Predictions of a model fitted to DFT for possibly hypothetical materials (not simulated directly):

Ta4Ru5Rh (C2/m, no. 12); ML-r²SCAN; plasma frequency: 3.1 eV
La3Pd12P (P4/mmm, no. 123); ML-r²SCAN; plasma frequency: 3.0 eV
Ag6TaF12 (R-3, no. 148); ML-r²SCAN; plasma frequency: 0.5 eV
RhAuAl2 (Cmcm); ML-r²SCAN; plasma frequency: 5.3 eV
Zr2Mn2NF2 (C2/m); ML-r²SCAN; plasma frequency: 2.4 eV
SnTeMoRuSe (Cmm2, no. 35); ML-r²SCAN; plasma frequency: 1.3 eV
La6Dy3In18Ge6Pd10 (R-3m, no. 166); ML-r²SCAN; plasma frequency: 2.8 eV
Cu6Sb3PS2 (Amm2, no. 38); ML-r²SCAN; plasma frequency: 3.9 eV
Ba2Sn3As4 (Fmmm, no. 69); ML-r²SCAN; plasma frequency: 2.4 eV
Ca2Pd3AuIn2 (P3m1, no. 156); ML-r²SCAN; plasma frequency: 5.6 eV
LiLu2Te4 (R-3m, no. 166); ML-r2SCAN+rVV10; plasma frequency: 2.6 eV
Y3Co10Si2B4Rh (R-3m); ML-r²SCAN; plasma frequency: 2.3 eV
Y6ScIn (P4/mmm); ML-r²SCAN; plasma frequency: 2.0 eV
ZrTi3Nb2Fe18 (R-3m); ML-r²SCAN; plasma frequency: 2.7 eV
ZrTiCo (Imma, no. 74); ML-r²SCAN; plasma frequency: 3.2 eV
Fe12As7 (P-6, no. 174); ML-r²SCAN; plasma frequency: 1.6 eV